{"formula": "solid solution of bromine in aluminum at a temperature of 800 K", "xc": "ML-r2SCAN", "grain-boundary segregation free energy ΔG_seg [eV]": -1.6}
{"formula": "Nb in Au at 500 K", "xc": "ML-r2SCAN", "grain-boundary segregation free energy ΔG_seg [eV]": -0.2}